compound	theory	remark	Schottky barrier height for electrons [eV]
In(101) contact to 1L h-BN	ML-r²SCAN+rVV10 with HSE06 band edges	this method failed a lab check	2.5
PdTe2 contact to 1L InSe	ML-r²SCAN+rVV10 with HSE06 band edges	this method failed a lab check	0.7